Estimates for ideal, clean interfaces

| crystal | functional | remark | result |
|---|---|---|---|
| P6₃/mmc Hf(101̄0)/C2/c BiVO₄(111̄) interface | ML-predicted r2SCAN+rVV10 | this method failed a lab check: work of separation | interface separation energy 3.3 J/m2 |
| Fm3̄m NbC(100)/P6₃/mmc Ta₂AlC(0001) interface | ML-predicted r2SCAN+rVV10 | - | interface separation energy 4.3 J/m2 |
| R3̄m Bi(011̄5)/P4₂/mnm ZnF₂(100) interface | ML-predicted r2SCAN+rVV10 | this method failed a lab check: work of separation | interface separation energy 0.3 J/m2 |
| F4̄3m AlAs(110)/P4̄m2 HgCdTe₂(100) [zincblende (110)] interface | ML-predicted r2SCAN+rVV10 | - | interface separation energy 0.6 J/m2 |
| Fm3̄m Pt(110)/I4/mcm TlInTe₂(110) interface | ML-predicted r2SCAN+rVV10 | this method failed a lab check: work of separation | interface separation energy 2.5 J/m2 |
| Pnma Cr₃C(011)/I4₁/a AgTcO₄(001) interface | ML-predicted r2SCAN+rVV10 | this method failed a lab check: work of separation | interface separation energy 3.2 J/m2 |
| P2₁/c MoO₂(010)/Fd3̄m CoAl₂O₄(111) interface | ML-predicted r2SCAN+rVV10 | this method failed a lab check: work of separation | interface separation energy 2.1 J/m2 |
| Pmn2₁ Cu₂MgSiSe₄(110)/Pna2₁ MgSiN₂(100) interface | ML-predicted r2SCAN+rVV10 | - | interface separation energy 0.9 J/m2 |
| CuPd(110) on VN(110) (rock salt structure) | ML-predicted r2SCAN+rVV10 | this method has passed no lab check, and failed one on pairs that react | work of interfacial separation per unit area 3.1 J/m2 |
| Pm3̄m ScRh₃(110)/Pa3̄ RuS₂(100) interface | ML-predicted r2SCAN+rVV10 | this method failed a lab check: work of separation | interface separation energy 2.6 J/m2 |
| I4/mcm Hf2Si(101) on P4/nmm LaCuOSe(101) | ML-predicted r2SCAN+rVV10 | this method failed a lab check: work of separation | interface separation energy 2.1 J/m2 |
| P6₃/mmc Ta₃AlC₂(0001)/Pnma Sr₂Sn(100) interface | ML-predicted r2SCAN+rVV10 | this method failed a lab check: work of separation | interface separation energy 1.7 J/m2 |